1. Sr2AuGe (P21/m): ML-r2SCAN plasma frequency 2.49 eV
2. Mn6P5S (C2/m): ML-r2SCAN plasma frequency 2.85 eV